Compound, Space group, Case, Functional, Remark, Result
HgS, P63/mmc, -, ML-hybrid DFT (HSE06), without LO-TO splitting, top optical phonon 305 cm⁻¹
SrNi5InP2, "P4/mmm, No. 123", -, ML-DFT (r2SCAN), -, energy of formation -0.51 eV per atom
MAX-phase Hf2GeC, -, (10-11)-oriented surface, ML-RPBE, -, adsorption energy of H by RPBE -0.60 eV
Hf2TaRh5, "Pbam, No. 55", -, ML-DFT (r2SCAN), -, energy of formation -0.87 eV per atom
YBi3Se5, "P-3, No. 147", -, ML-r²SCAN+rVV10, -, energy of formation -0.82 eV per atom
rhodium diphosphide (RhP2), "P21/c, No. 14", temp. 300 K, ML-DFT (r2SCAN), -, isotopically pure lattice thermal conductivity 47 W/(m K)
film of Ni5Ge3(100) on Rb2ZnCl4(001), -, -, ML-r²SCAN+rVV10 with HSE06 band edges, this method failed a lab check, electron barrier 2.21 eV
MgNiGe2O6, C2/c, -, ML-r²SCAN+U and HSE06, -, static permittivity 7.9